Output of a DFT surrogate for possibly hypothetical materials.

When Al2Ca3P4 (C2/c, no. 15) is calculated with ML-r2SCAN, the transverse sound speed is 3.9 km/s.

We ran ML-r2SCAN+rVV10 on non-crystalline Nb2O5-SiO2-SnO2-TeO2 (27.6 mol% SiO2, 22.4 mol% SnO2 and 18.4 mol% TeO2, balance Nb2O5) (remark: a learned potential made the glass) and found that its mean coordination of the cations is 5.0.